Machine-learning estimates for materials that may not exist (not first-principles results).

We ran ML-r²SCAN on CsBiMo2O8 (cesium bismuth double molybdate) (P-3, trigonal) and found that its average electron effective mass is 2.57 mₑ.

We ran ML-r2SCAN with HSE06 band edges on the point defect V(O) in Mg5O4S (Immm, orthorhombic) (growth conditions most conducive to defect formation) (remark: further charges may be stable) and found that its midgap formation energy is 0.84 eV.

When amorphous Ta56Ba26Ti13W5 oxide is calculated with ML-r2SCAN+rVV10 (remark: a learned potential made the glass), the dens. is 6.65 g/cc.

We ran ML-r²SCAN on KBiNb4O4F16 (Cmcm) and found that its modulus of rigidity is 24.1 GPa.

We ran ML-r²SCAN on ZrAuCu2(111) surface (P4/mmm, tetragonal) and found that its meta-GGA (r2SCAN) adsorption energy for *N is -1.55 eV.

We ran ML-r²SCAN on NiPd2Zn9 (P-1, triclinic) and found that its estimated band gap is 0.00 eV.

We ran ML-r²SCAN on ZrTiVO6 (P21/c, monoclinic) and found that its bulk elastic modulus is 210 GPa.

We ran ML-r2SCAN+rVV10 on Ti3C2Cl2/single-layer SnO and found that its work of separation without relaxation is 0.19 J m-2.